# ML estimates for known or invented materials (not first-principles results)

When Ge5S6Cl8 in P1 is calculated with ML-r2SCAN+rVV10, the bulk modulus B0 is 10 GPa.

We ran ML-r2SCAN meta-GGA on Sc2ZrCu in P4/mmm and found that its bare plasma frequency ωpl is 3.6 eV.

We ran ML-r2SCAN+U on rhombohedral ZnCO3 (zinc carbonate) in R-3c (at 300 K) and found that its lattice thermal conductivity κl in the absence of isotopic disorder is 6 W/m·K.

We ran ML-DFT (PBEsol) on the (11-20) facet of hexagonal Ti3SiB4 in P-6m2 and found that its workfunction is 3.9 eV.

We ran ML-r2SCAN meta-GGA on monoclinic ScNaSi2O6 in C2/c (at 300 K) and found that its lattice thermal conductivity κl in the absence of isotopic disorder is 5 W/m·K.

When Fm-3m Cu(100) on Pbcn MgTe2O5(110) is calculated with ML-r2SCAN+rVV10 with HSE06 band edges (remark: this method failed a lab check), the Schottky barrier height for electrons is 1.7 eV.

When Ni deposited on Cd2SeTe(001) is calculated with ML-r2SCAN meta-GGA, the interfacial energy is 1.2 J/m².

We ran an ML model of a dielectric-dependent hybrid + spin-orbit coupling on the junction between CaSnO3 and CaZr0.75Sn0.25O3 on BaSnO3(001) (remark: this method failed a lab check) and found that its conduction band offset Ec(CaZr0.75Sn0.25O3) − Ec(CaSnO3) is 2.0 eV.

We ran ML-r2SCAN meta-GGA on Sr2Ca2As2O in I4/mmm and found that its CBM effective mass is 0.3 m0.

When a neutral Se vacancy (V_Se) in triclinic TeSe in P1 (Se-rich) is calculated with ML-r2SCAN+rVV10, the E_f is 1.0 eV.

We ran ML-r2SCAN meta-GGA on AuScPd4WGe in Amm2 and found that its estimated bandgap energy is 0.0 eV.

When a Ba substitutional on Bi (Ba_Bi) in monoclinic GaIn2BiS6 in P2_1/m (in the growth that favours it most) is calculated with ML-r2SCAN+rVV10 with HSE06 band edges (remark: further charges may be stable), the formation energy with the Fermi level at midgap is 0.7 eV.